Estimates from a network trained on simulations for possibly hypothetical materials

cubic KCo4Sb12(110) surface (space group Im-3, No. 204) | ML-r2SCAN | surface formation energy: 0.76 J/m2
ZnF2 (101)/B4C (010) interface | ML-r²SCAN+rVV10 (remark: this method failed a lab check) | work per unit area to separate the interface into two free surfaces: 2.30 J/m2
CoGa (110)/PrSF (001) Schottky contact | ML-r²SCAN+rVV10 with HSE06 band edges (remark: this method failed a lab check; 4f levels left out) | n-type SBH: -0.18 eV
amorphous Sb13As18Te69 | an ML model of a learned potential | dens.: 5.81 g/cm3